ML estimates for possibly hypothetical materials

Calculations on Ni₇₆Ti₂₄ glass with ML-DFT-r2SCAN (remark: a learned potential made the glass; the modulus is about 15% above a fully relaxed glass's) yield a Young's modulus of 129 GPa.

With ML-DFT-r2SCAN, we obtain for MgCu2Ga3 in R3 a plasma frequency of 5.15 eV.

With ML-DFT-r2SCAN, we obtain for trigonal LaZn₄AgAu₆ in P31m, #157 a plasma frequency of 5.02 eV.

Calculations on hexagonal NiTe₂ in P6₃/mmc, #194 with ML-r²SCAN+rVV10 yield a mean linear thermal expansion at 300 K of 12.6 ppm/K.

With ML-DFT-r2SCAN, we obtain for tetragonal LaAu₂Si₂ in I4/mmm, #139 a phonon-limited resistivity at 300 K of 17.5 μΩ cm.

Calculations on Pd and Al on each other's sites in AlPd2 in Immm (charge: 0) with ML-DFT-r2SCAN yield an energy to exchange two nearby atoms of 1.67 eV.

With ML-DFT-r2SCAN, we obtain for Ga in Rh at 600 K a free energy of segregation to grain boundaries of -0.33 eV.

With ML-DFT-PBEsol, we obtain for hexagonal Zr₂₇GeMoSeS₂₆ in P6/mmm, #191 a shear modulus of 80 GPa.

With ML-DFT-HSE06, we obtain for orthorhombic CdZnS₂ in Pmn2₁, #31 an electronic permittivity of 5.18.

With ML-r²SCAN+U, we obtain for V(O)⁰ in trigonal Al₂CrO₆ in P321, #150 (O-rich conditions) a formation energy of 1.45 eV.

Calculations on Seᵢ diffusion in cubic Mn₄S₃Se in P4̄3m, #215 (path: the easiest) with ML-r²SCAN+rVV10 on a learned potential's paths yield a migration barrier of 0.50 eV.

With ML-DFT-r2SCAN, we obtain for monoclinic K₃POSe₃ in Cm, #8 (remark: without LO-TO splitting) a highest zone-center phonon of 1003 cm⁻¹.

Calculations on triclinic Fe₅W(PO₄)₆ in P1, #1 with ML-PBEsol+U (remark: without LO-TO splitting) yield a highest zone-center phonon of 1205 cm⁻¹.

With ML-DFT-r2SCAN, we obtain for amorphous Al₀.₈₉Ta₀.₀₆Hf₀.₀₅O₀.₈₂₆N₀.₅₀₆ (remark: a learned potential made the glass) a static dielectric constant of 10.7.

With ML-r²SCAN+rVV10, we obtain for indium (101)/magnesium titanate (0001) (remark: this method failed a lab check) a work of separation of 0.66 J/m².

Calculations on orthorhombic TlCuSe₄ in P2₁2₁2₁, #19 with ML-r²SCAN+rVV10 yield a shear modulus of 12.0 GPa.